Output of a DFT surrogate for known or invented materials:

* Ag3NSeS3 (space group R3c), N on S's site: ML-r²SCAN with HSE06 band edges (remark: further charges may be stable) transition level above valence band (0/-1) 0.53 eV
* Ba2 S6 Ti1 Zr1 (space group R-3m, No. 166), missing titanium atom: ML-hybrid DFT (HSE06) (remark: further charges may be stable) transition level above valence band (0/-1) 0.57 eV
* Ca3 O4 Zn1 (space group P-1, No. 2), missing oxygen atom: ML-DFT (r2SCAN) (remark: further charges may be stable) transition level above valence band (0/-1) 4.38 eV
* Zn2OS (space group I-42d), Li on Zn's site: ML-r²SCAN with HSE06 band edges (remark: further charges may be stable) transition level above valence band (0/-1) 0.55 eV